Estimated by a model fitted to DFT

We ran ML-HSE06 on a complex of aluminum at a zinc site and an Y_Zn substitution in wurtzite ZnO and found that its binding energy for all-neutral constituents is -0.42 eV.
We ran ML-predicted HSE06 on P substituting for O paired with an Y_Zr substitution in monoclinic ZrO2 [P21/c] and found that its binding energy (positive if they attract) (between neutral defects) is 2.58 eV.
We ran ML-HSE06 on Cl on C's site next to I on Si's site in 3C-SiC and found that its binding energy (attraction positive) for Cl_C(+3) + I_Si(+1) → Cl_C–I_Si(+4) is -1.01 eV.
We ran ML-predicted HSE06 on Re on the Si sublattice and Y on the Si sublattice on neighbouring sites in alpha-quartz SiO2 [P3221] and found that its stabilization energy of the pair in Re_Si(+1) + Y_Si(-1) → Re_Si–Y_Si(0) is 1.37 eV.
When F on O's site next to interstitial vanadium (V, which isn't a vacancy) in MgO [Fm-3m] is calculated with ML-HSE06, the pair binding energy (neutral defects, energy released on pairing) is 0.77 eV.
When substitutional arsenic on the zinc sublattice next to a boron atom occupying a zinc site in zinc-blende ZnS is calculated with surrogate HSE06, the binding energy (positive if they attract) (between neutral defects) is 1.98 eV.
When Ag on Si's site next to P on Si's site in beta-Si3N4 [P63/m] is calculated with ML-predicted HSE06, the Fermi-level-dependent binding energy at the conduction band's bottom is -2.06 eV.
We ran ML-estimated HSE06 on an extra O atom between lattice sites adjacent to As at a site normally held by C in C [Fd-3m] and found that its complex binding energy for total charge +1 is -0.16 eV.
We ran ML-estimated HSE06 on interstitial Be next to interstitial Co in alpha-GaN and found that its reaction energy gain for Be_i(+2) + Co_i(+2) → Be_i–Co_i(+4) is -1.44 eV.
We ran ML-HSE06 on Si on Y's site next to Ti on Y's site in cubic Y2O3 [Ia-3] and found that its binding energy (positive if they attract) (between neutral defects) is 0.91 eV.
We ran ML-predicted HSE06 on a nearest-neighbor pair of a Li interstitial and interstitial H in zinc-blende GaAs and found that its binding energy of the pair in charge state 0 is 0.8 eV.
We ran surrogate HSE06 on Sr at a site normally held by In immediately neighbouring the Fe-on-In substitution in bixbyite In2O3 and found that its binding energy for E_F pinned at the conduction band's bottom is 0.03 eV.
We ran estimated HSE06 on a B_Be substitution next to Fe replacing a Be atom in wurtzite BeO and found that its reaction energy gain for B_Be(-3) + Fe_Be(-2) → B_Be–Fe_Be(-5) is -0.5 eV.
We ran ML-predicted HSE06 on Ag substituting for W with Ag on the W sublattice as its nearest neighbour in 2H-WS2 and found that its binding energy at E_F = the conduction band's bottom is -0.99 eV.
We ran ML-predicted HSE06 on the La-on-Hf substitution paired with a vacancy on the Hf sublattice at nearest-neighbour distance in monoclinic HfO2 and found that its neutral binding energy is 1.35 eV.
We ran ML-HSE06 hybrid DFT on a titanium atom occupying an aluminum lattice site complexed with the vanadium interstitial in α-aluminum oxide [R3̄c] and found that its E_bind (energy cost of separating the pair) for Ti_Al[0] + vanadiumᵢ[2+] ⇌ (Ti_Al-vanadiumᵢ)[2+] is 0.52 eV.